Machine-learning estimates, not calculations

Formula; Method; Remark; Work of separation [J/m^2]
orthorhombic PbBi2S4 (001)/rhombohedral Ba2NF (10-14) interface; ML-estimated r2SCAN+rVV10; -; 1.03
Fm-3m YSe(100) on P6/mmm LaZn5(10-10); ML-estimated r2SCAN+rVV10; -; 1.46
cubic ZrRh3 (110)/cubic ScPt3 (100) interface; ML-estimated r2SCAN+rVV10; -; 4.48
fcc Co (111)/orthorhombic Zr2Se (010) interface; ML-estimated r2SCAN+rVV10; -; 3.62
orthorhombic IrSi (010)/tetragonal ZnGeAs2 (101) interface; ML-estimated r2SCAN+rVV10; this method failed a lab check: work of separation; 1.84
SiO2 (110) (I-42d)/tetragonal Ba3SiO5 (001) interface; ML-estimated r2SCAN+rVV10; -; 2.46
trigonal Ti3O (10-10)/tetragonal Ta2Ni (101) interface; ML-estimated r2SCAN+rVV10; -; 4.14
orthorhombic V2B3 (010)/hexagonal NdGa2 (10-12) interface; ML-estimated r2SCAN+rVV10; -; 3.47